Estimates, from a fitted model

For each compound: ML-estimated melting point T_m [kelvin]; ML-estimated total thermal conductivity [W/(cm K)]; ML-estimated bulk modulus [GPa]; ML-estimated volume per atom [Å³ per atom]; ML-estimated indentation hardness [GPa]
C2/c CdGeTe3, 843 0.0070 29.0 31.4 1.46
B3Tb2, 2126 0.27 133 14.04 10.7
barium hexafluoroantimonate (BaSb2F12), 643 0.014 22.0 15.03 1.45
Rb2Ni3Te4, 1102 0.014 21.8 28.9 1.48
KRhO2, 1586 0.076 127 12.77 6.5
O7V2, 519 0.034 21.4 14.75 2.77
F-43m Li17Te4, 1006 0.20 23.0 20.5 0.71
Cs2P2IrBr12, 563 0.0053 10.6 33.9 0.90
PtBr2, 677 0.038 18.6 27.1 0.95
Li2MgF4, 1068 0.057 68 10.03 2.39
As7K3, 811 0.011 14.3 31.5 1.29
In6O, 505 0.08 40.1 26.1 1.26
yttrium dichloride (YCl2), 1028 0.039 28.0 25.8 1.75
Cl12HfRb4Re, 863 0.0060 15.5 28.5 1.02
KCaF3, 1409 0.044 50 16.75 0.90
lutetium hexaboride (LuB6), 2598 0.42 174 9.52 25.0